{"formula": "amorphous S59As19Ga12Se10", "xc": "ML-r²SCAN+D3", "remark": "a learned potential made the glass", "ΔE_f [eV/atom]": -0.2}